Crystal, Space group, Method, Remark, ω_max(Γ) [cm^-1]
Ba(BrO3)2, #15, ML-r²SCAN, without LO-TO splitting, 850